Surrogate-model predictions for known or invented materials

* Ga2 Ge1 S5 (space group Pnnm, no. 58): ML-r²SCAN sum of IR intensities 2526 km/mol
* rubidium hexafluorophosphate (RbPF<sub>6</sub>) (space group R-3, no. 148): ML-r²SCAN sum of IR intensities 2216 km/mol
* Cs5 F13 Te1 Ti1 (space group P3c1, no. 158): ML-r²SCAN sum of IR intensities 5271 km/mol
* Hg1 Li2 O4 (space group Pmn2<sub>1</sub>, no. 31): ML-r²SCAN sum of IR intensities 2462 km/mol
* Ge13 Os7 (space group P-1, no. 2): ML-r²SCAN+U and HSE06 sum of IR intensities 8690 km/mol
* Sr(HSO4)2 (space group P31): ML-r²SCAN+U and HSE06 sum of IR intensities 11071 km/mol
* HfCoCu4S6 (space group P-1): ML-r²SCAN sum of IR intensities 2543 km/mol
* Hf3 O16 Sn5 (space group C2, no. 5): ML-r²SCAN sum of IR intensities 21946 km/mol
* B1 O4 Sr1 Y1 (space group Pnma, no. 62): ML-r²SCAN sum of IR intensities 5498 km/mol
* Ca1 F8 Mn1 Zn2 (space group I-4, no. 82): ML-r²SCAN+U and HSE06 sum of IR intensities 2880 km/mol
* Hg4 Mg1 O8 (space group R-3m, no. 166): ML-r²SCAN+U and HSE06 sum of IR intensities 6420 km/mol
* Cs2NaBiF6 (space group Fm-3m): ML-r²SCAN+rVV10 and r²SCAN sum of IR intensities 2128 km/mol
* O24 Pb8 S3 Se3 Ti2 (space group P-1, no. 2): ML-r²SCAN sum of IR intensities 31616 km/mol
* Cs2Th(PO4)2 (space group I41/amd): ML-r²SCAN sum of IR intensities 9865 km/mol
* YAl2BiB4O12 (space group P21): ML-r²SCAN sum of IR intensities 18830 km/mol
* Bi2 O6 Sr1 Ti1 (space group R3, no. 146): ML-r²SCAN sum of IR intensities 11981 km/mol
* CaYMgTaO6 (space group Pc): ML-PBEsol+U sum of IR intensities 9679 km/mol
* In26 P27 Tl1 (space group F-43m, no. 216): ML-r²SCAN+rVV10 and r²SCAN sum of IR intensities 8170 km/mol
* Al1 F21 Pt3 Pu3 (space group Cm, no. 8): ML-r²SCAN and HSE06 sum of IR intensities 8198 km/mol
* nickel metaphosphate (NiP<sub>2</sub>O<sub>6</sub>) (space group P321, no. 150): ML-r²SCAN+U and HSE06 sum of IR intensities 7130 km/mol
* Si1 Te3 Zr1 (space group P-1, no. 2): ML-r²SCAN+rVV10 and r²SCAN sum of IR intensities 1077 km/mol
* Hf1 O6 S2 (space group P2<sub>1</sub>/c, no. 14): ML-r²SCAN sum of IR intensities 9361 km/mol
* O6 Ta1 Te1 Tl1 (space group P312, no. 149): ML-r²SCAN sum of IR intensities 7755 km/mol
* PrBi3Se7 (space group P21/m): ML-r²SCAN+rVV10 and r²SCAN sum of IR intensities 3947 km/mol
* barium tellurite (BaTeO<sub>3</sub>) (space group P2<sub>1</sub>/c, no. 14): ML-r²SCAN sum of IR intensities 2612 km/mol
* CoGaYO4 (space group P4122): ML-r²SCAN+U and HSE06 sum of IR intensities 5049 km/mol
* Be1 O2 Zn1 (space group P4<sub>1</sub>2<sub>1</sub>2, no. 92): ML-r²SCAN sum of IR intensities 2753 km/mol
* Fe1 Mg2 N5 Sr4 (space group Cmcm, no. 63): ML-r²SCAN sum of IR intensities 9714 km/mol
* KYSiSe4 (space group P21): ML-r²SCAN+rVV10 and r²SCAN sum of IR intensities 1550 km/mol
* In(HCO<sub>2</sub>)<sub>3</sub> (space group Amm2, no. 38): ML-r²SCAN sum of IR intensities 7684 km/mol
* F27 N1 Sr2 Tc4 (space group P-3m1, no. 164): ML-r²SCAN+rVV10 and HSE06 sum of IR intensities 8770 km/mol
* barium triselenide (BaSe<sub>3</sub>) (space group P-42<sub>1</sub>m, no. 113): ML-r²SCAN+rVV10 and r²SCAN sum of IR intensities 462 km/mol